Properties predicted by machine learning for materials that may not exist

Calculations on PdGe₄Cu₄ (space group I4/mmm) with ML-DFT (r2SCAN) yield a binding energy per atom relative to free atoms (SOC included) of 3.77 eV/atom. Calculations on Pd3CuGa2 (space group Ibam) with ML-DFT (r2SCAN) yield a binding energy per atom relative to free atoms (SOC included) of 4.13 eV/atom. Calculations on Ba5TeS4 (space group C2/m) with ML-r2SCAN+rVV10 yield a binding energy per atom relative to free atoms (SOC included) of 4.88 eV/atom. Calculations on BaSrZnSbP (space group Cmc2₁) with ML-r2SCAN+rVV10 yield a binding energy per atom relative to free atoms (SOC included) of 3.52 eV/atom. Calculations on Mg₂(BS₃)Br (space group P321) with ML-DFT (r2SCAN) yield a binding energy per atom relative to free atoms (SOC included) of 4.03 eV/atom. With ML-r2SCAN+rVV10, we obtain for Ca₂CuGa (space group Pmc2₁) a binding energy per atom relative to free atoms (SOC included) of 3.20 eV/atom. Calculations on NaTl₂TaSe₄ (space group P4₃22) with ML-r2SCAN+rVV10 yield a binding energy per atom relative to free atoms (SOC included) of 3.69 eV/atom. With ML-DFT (r2SCAN), we obtain for ScPtGa₄ (space group Cmcm) a binding energy per atom relative to free atoms (SOC included) of 3.98 eV/atom. With ML-DFT (r2SCAN), we obtain for CuIn2BiO6 (space group R3) a binding energy per atom relative to free atoms (SOC included) of 3.98 eV/atom. With ML-r2SCAN+rVV10, we obtain for KCaBiBr₆ (space group P3̄1c) a binding energy per atom relative to free atoms (SOC included) of 2.97 eV/atom. With ML-DFT (r2SCAN), we obtain for AlFe₃Ge₃Ir₁₆ (space group P4/mmm) a binding energy per atom relative to free atoms (SOC included) of 5.89 eV/atom. With ML-DFT (r2SCAN), we obtain for In₃Sn₃Pt₄Pb₂ (space group R3) a binding energy per atom relative to free atoms (SOC included) of 3.74 eV/atom. With ML-DFT (r2SCAN), we obtain for Zr₆AuZn₅ (space group C2/m) a binding energy per atom relative to free atoms (SOC included) of 4.02 eV/atom. Calculations on CdIn2GeAs4 (space group I-42m) with ML-r2SCAN+rVV10 yield a binding energy per atom relative to free atoms (SOC included) of 3.07 eV/atom. With ML-DFT (r2SCAN), we obtain for Ti₄Fe₃ (space group I4/mmm) a binding energy per atom relative to free atoms (SOC included) of 4.72 eV/atom. Calculations on Zn₆Ga₂Cu₁₀PdAu₃ (space group C2/m) with ML-DFT (r2SCAN) yield a binding energy per atom relative to free atoms (SOC included) of 3.23 eV/atom.